K2NaTaTe4 (I-42m) by ML-r2SCAN+rVV10 -> estimated least direct gap 1.35 eV
KSbClF3 (Pbca) by ML-r2SCAN -> estimated least direct gap 5.01 eV
CaTm2O4 (Cmcm) by ML-r2SCAN (remark: 4f levels left out) -> estimated least direct gap 3.76 eV
CaCuSbSe3 (P2_1/m) by ML-HSEsol -> estimated least direct gap 1.52 eV